crystal; symmetry; functional; static k value
trigonal CsKNaBi; P-3m1; ML-r²SCAN and r²SCAN+rVV10; 12.5
CaPb2P2; P63/mmc; ML-r²SCAN and r²SCAN+rVV10; 20.6
Tb6MnTe10; R-3m; ML-r²SCAN+rVV10 and PBEsol+U; 19.4
NaMgTiTaO6; R3; ML-r²SCAN+U, with HSE06's ε∞; 22.8